According to ML-r²SCAN, AuCd$_{4}$O(BO$_{3}$)$_{3}$ (Cm) has an estimated band-gap deformation potential dE_g/d ln V of -2.81 eV.
At the ML-r²SCAN+U level, LaTi3O6 (P21/c) shows an estimated band-gap deformation potential dE_g/d ln V of 2.05 eV.
At the ML-r²SCAN level, LaCuMgS$_{3}$ (Cmcm) shows an estimated band-gap deformation potential dE_g/d ln V of -0.09 eV.
According to ML-r²SCAN+rVV10, C$_{10}$H$_{12}$ZnNb$_{4}$O$_{4}$ (P-1) has an estimated band-gap deformation potential dE_g/d ln V of 0.79 eV.
At the ML-r²SCAN level, CaSnGeO$_{5}$ (C2/c) shows an estimated band-gap deformation potential dE_g/d ln V of -7.21 eV.
According to ML-r²SCAN+U, Sr4HfFeCuO11 (P-1) has an estimated band-gap deformation potential dE_g/d ln V of -0.84 eV.
According to ML-r²SCAN+U, Cu$_{2}$Co$_{3}$O$_{5}$ (Pc) has an estimated band-gap deformation potential dE_g/d ln V of 0.23 eV.
At the ML-r²SCAN level, KZn2F5 (potassium zinc fluoride) (Imma) shows an estimated band-gap deformation potential dE_g/d ln V of -1.35 eV.